Ca20 H22 N4 O8 Pd1 (space group P-1, No. 2); ML-r2SCAN+rVV10 shifted to the HSE06 gap; birefringence at long wavelengths: 0.04
Au2 Cu2 In1 (space group P4/mbm, No. 127); ML-DFT-r2SCAN; interband ε2 (1 eV): 51
Ir4 Ni1 Y5 (space group P4/mmm, No. 123); ML-DFT-r2SCAN; interband ε2 (1 eV): 44
In1 Ir1 Rh1 Zn1 (space group F-43m, No. 216); ML-DFT-r2SCAN; reflectance (450 nm): 49 %
O7 Pt1 Rb4 Si2 (space group P-1, No. 2); ML-DD-r2SCANH with spin-orbit coupling; excess of the least direct gap over the band gap by DD-r2SCANH: 0.17 eV
bct In(101)/tetragonal AgTcO4(001) stack; ML-r2SCAN+rVV10; interface dipole: -1.6 eV
Ni5 Si2 (space group Cccm, No. 66); ML-DFT-r2SCAN; absorption of a small sphere in water (700 to 1350 nm): 4.6 μm²/μm³
diamond(100) with a ScCu overlayer; ML-r2SCAN with HSE06 band edges (remark: this method failed a lab check); hole barrier: 1.1 eV